## MgY/Ga₂AsP(001)
ML-r2SCAN with HSE06 band edges results
remark: this method failed a lab check
barrier height Φ_Bp: 1.1 eV